{"compound": "Rb4NaTa5O15", "space_group": "Pm", "method": "ML-PBE0", "remark": "without LO-TO splitting", "highest optical phonon frequency at Γ [cm^-1]": 912}
{"compound": "Ca3P2", "space_group": "Pm", "method": "ML-r2SCAN+rVV10", "remark": "without LO-TO splitting", "highest optical phonon frequency at Γ [cm^-1]": 308}
{"compound": "CaFeSiO4", "space_group": "Pnma", "method": "ML-r2SCAN+U", "remark": "without LO-TO splitting", "highest optical phonon frequency at Γ [cm^-1]": 971}
{"compound": "Li2(BH4)(NH2)", "space_group": "R-3", "method": "ML-r²SCAN", "remark": "without LO-TO splitting", "highest optical phonon frequency at Γ [cm^-1]": 3429}
{"compound": "RbSrNbO4", "space_group": "P212121", "method": "ML-r²SCAN", "remark": "without LO-TO splitting", "highest optical phonon frequency at Γ [cm^-1]": 855}
{"compound": "MgCrN2", "space_group": "P63/mmc", "method": "ML-r2SCANh", "remark": "without LO-TO splitting", "highest optical phonon frequency at Γ [cm^-1]": 831}
{"compound": "Rb2NaRhF6", "space_group": "Fm-3m", "method": "ML-r²SCAN", "remark": "without LO-TO splitting", "highest optical phonon frequency at Γ [cm^-1]": 549}
{"compound": "Ni2ZnAl", "space_group": "Fm-3m", "method": "ML-r²SCAN", "remark": "without LO-TO splitting", "highest optical phonon frequency at Γ [cm^-1]": 319}
{"compound": "AgTiSn2S7", "space_group": "C2", "method": "ML-r²SCAN", "remark": "without LO-TO splitting", "highest optical phonon frequency at Γ [cm^-1]": 385}
{"compound": "Li3NbO4", "space_group": "C2/m", "method": "ML-r²SCAN", "remark": "without LO-TO splitting", "highest optical phonon frequency at Γ [cm^-1]": 778}
{"compound": "MgFe2O4", "space_group": "Pnma", "method": "ML-r²SCAN", "remark": "without LO-TO splitting", "highest optical phonon frequency at Γ [cm^-1]": 703}
{"compound": "yttrium orthoscandate (YScO3)", "space_group": "P63cm", "method": "ML-r²SCAN", "remark": "without LO-TO splitting", "highest optical phonon frequency at Γ [cm^-1]": 691}